Estimates for ideal, clean interfaces

Q: What does surrogate r2SCAN+rVV10 give for the MoN-ended MoN(11−20)–Pb(001) interface (remark: this method has passed no lab check, and failed one on pairs that react)?
A: The ideal work of separation (W_sep) is 1.42 J m⁻².

Task: estimate the surrogate r2SCAN+rVV10 result for Fm-3m Rh(110) on I4/mcm TlInSe2(100) (remark: this method failed a lab check: work of separation).
Answer: separation work 1.8 J m⁻²

Q: What does surrogate r2SCAN+rVV10 give for a Bi(0001)/NaHoS2(0001) stack (remark: this method failed a lab check: work of separation)?
A: The separation work is 0.27 J m⁻².

Task: estimate the surrogate r2SCAN+rVV10 result for the GaPO4(01−12)–Pb(001) interface (remark: this method failed a lab check: a work of adhesion's change between two substrates).
Answer: ideal work of separation (W_sep) 0.33 J m⁻²

Q: What does surrogate r2SCAN+rVV10 give for a Co2AlSi2(0001)/Sc2O2S(0001) stack (remark: this method failed a lab check: work of separation)?
A: The separation work is 0.62 J m⁻².

Q: What does surrogate r2SCAN+rVV10 give for an InGaN2(110) [wurtzite (10-10)]/KErTe2(10-11) stack?
A: The separation work is 0.77 J m⁻².

Q: What does surrogate r2SCAN+rVV10 give for a Rh(111)/Ba3MgNb2O9(0001) stack (remark: this method failed a lab check: work of separation)?
A: The separation work is 1.23 J m⁻².

Task: estimate the surrogate r2SCAN+rVV10 result for a CdTe(100)/RuSi(100) stack.
Answer: separation work 1.23 J m⁻²

Q: What does surrogate r2SCAN+rVV10 give for a hexagonal NbN(10-12)/Ni3P(110) stack?
A: The separation work is 3.59 J m⁻².

Task: estimate the surrogate r2SCAN+rVV10 result for a HgIn(10-14)/LaRh(001) stack.
Answer: separation work 2.19 J m⁻²

Q: What does surrogate r2SCAN+rVV10 give for an InGaAs2(001) [zincblende (100)]/ZnSiAs2(101) stack?
A: The separation work is 1.27 J m⁻².

Task: estimate the surrogate r2SCAN+rVV10 result for an AlTaO4(001)/SrSe(100) stack.
Answer: separation work 0.83 J m⁻²